Machine-learning estimates, not calculations

SiC (P63mc), In_Si–V_Si pair [-2], 4H by ML-HSE06 -> migration barrier 3.66 eV
In2O3 (Ia-3), -5 state of Li on In moving with a neighbouring V_In, bixbyite by ML-predicted HSE06 -> migration barrier 1.61 eV
ZnO, C in interstitial configuration in the 0 charge state, wurtzite by surrogate HSE06 -> migration barrier 1.72 eV
GeO2 (P42/mnm), N hopping via vacancies, rutile, on O's site, paired with a vacancy of O, charge -1 by ML-estimated HSE06 -> long-range migration barrier 3.81 eV
Si3N4, +4 state of diffusing Zr interstitials, β-phase by ML-estimated HSE06 -> energy barrier for diffusion (excluding formation) 0.79 eV
Si (Fd-3m), interstitial aluminum diffusion, diamond-cubic, charge 0 by ML-r2SCAN -> migration energy 1.39 eV
fluorite CaF2, substitutional Cl on the F sublattice diffusing with a F vacancy, q = +3 by surrogate r2SCAN -> energy barrier for diffusion (excluding formation) 1.85 eV
ZrSiO4 (I41/amd), Ga migration by the interstitial mechanism, zircon-type, charge +3 by ML-predicted r2SCAN -> kinetic barrier to long-range diffusion 0.31 eV
BeO, P in interstitial configuration carrying total charge +3, wurtzite by ML-estimated HSE06 -> migration enthalpy 2.24 eV
zinc-blende ZnTe, As_Te–V_Te complex [-1] by ML-r2SCAN -> migration enthalpy 1.98 eV
C (Fd-3m), Sb migration by the interstitial mechanism, diamond-cubic, charge +1 by ML-HSE06 -> diffusion barrier 5.76 eV
hcp Co, O_Co + V_Co complex by surrogate r2SCAN -> rate-limiting migration barrier 0.75 eV
litharge-type SnO, mobile interstitial Si with charge -2 by estimated r2SCAN -> migration barrier 0.95 eV
Al2O3, vacancy-assisted W on Al sites (with V_Al) carrying total charge 0, θ-phase by ML-estimated HSE06 -> kinetic barrier to long-range diffusion 3.29 eV
Cu2O (Pn-3m), Pd migration by the interstitial mechanism, cuprite, charge +3 by ML-predicted r2SCAN -> migration barrier 0.82 eV
MoS2, O atom at an interstitial site in the 0 charge state, bulk 2H by estimated HSE06 -> diffusion barrier 1.5 eV
HfZrO4 (Pc), +3 state of Lu on interstitial sites, ordered ferroelectric by ML-predicted HSE06 -> rate-limiting migration barrier 2.37 eV
Ga2O3 (C2/m), He migration by the interstitial mechanism, β-phase, charge +2 by estimated r2SCAN -> migration barrier 0.86 eV
HfSiO4, interstitial Ta atoms with charge 0, zircon-type by ML-estimated r2SCAN -> migration barrier 0.54 eV
bixbyite Sc2O3, W_Sc + V_Sc complex with charge -2 by ML-r2SCAN -> migration barrier 3.35 eV
Cu, Cu-site Sr with an adjacent Cu vacancy, fcc by estimated r2SCAN -> long-range migration barrier 1.17 eV
CdTe (F-43m), interstitial Re carrying total charge 0, zinc-blende by ML-predicted HSE06 -> migration barrier 0.93 eV
hexagonal La2O3, Na_La with a neighbouring V_La in the -5 charge state by ML-predicted r2SCAN -> long-range migration barrier 1.67 eV
wurtzite GaN, Nb in interstitial configuration carrying total charge +2 by estimated HSE06 -> migration barrier 1.59 eV
YF3 (Pnma), 0 state of the Se_F-V_F pair, orthorhombic by surrogate r2SCAN -> migration barrier 1.38 eV
GaAs, interstitial Fe atoms carrying total charge 0, zinc-blende by ML-r2SCAN -> migration barrier 0.54 eV
Ge (Fd-3m), vacancy-mediated magnesium diffusion, diamond-cubic, on Ge's site, paired with a vacancy of Ge, charge -3 by estimated HSE06 -> rate-limiting migration barrier 1.27 eV
YOF, interstitially diffusing Zr, q = +4, rhombohedral by ML-predicted HSE06 -> migration energy 2.3 eV
rutile SnO2, diffusing Cd interstitials [+2] by ML-predicted r2SCAN -> rate-limiting migration barrier 0.16 eV
zinc-blende GaSb, Ta_i with charge 0 by ML-predicted r2SCAN -> rate-limiting migration barrier 1.37 eV
Ti (P63/mmc), Mn hopping via vacancies, hcp, on Ti's site, paired with a vacancy of Ti by ML-predicted r2SCAN -> migration enthalpy 0.73 eV
rutile TiO2, Be_Ti bound to a nearest-neighbour Ti vacancy, q = -6 by ML-r2SCAN -> hopping barrier for long-range diffusion 1.48 eV